| Formula | Functional | Remark | Predicted Eg (Tauc) [eV] |
|---|---|---|---|
| amorphous S17Ga16Ta11Se56 | ML-r2SCAN with HSE06's shift | a learned potential made the glass; this method failed a lab check | 1.6 |
| amorphous Al63Si30Zn7 oxynitride with 46% N | ML-r2SCAN with HSE06's shift | a learned potential made the glass; this method failed a lab check | 4.5 |
| a-As0.53Se0.37Sb0.07Li0.03 | ML-r2SCAN with HSE06's shift | a learned potential made the glass; this method failed a lab check | 1.2 |
| amorphous Ta81Si19 oxide | ML-r2SCAN with HSE06's shift | a learned potential made the glass; this method failed a lab check | 4.8 |